Estimates from a network trained on simulations (not simulated directly)

| Crystal | Symmetry | Case | Theory | Lattice thermal conductivity κ_L for 100 nm grains [W/mK] |
|---|---|---|---|---|
| tetragonal Mg3ZnSi4Ag8Se16 | I-42m | at T = 300 K | ML-r2SCAN+rVV10 | 0.40 |
| trigonal PbZnCoF6 | P-31c | at T = 300 K | ML-r2SCAN+U | 1.5 |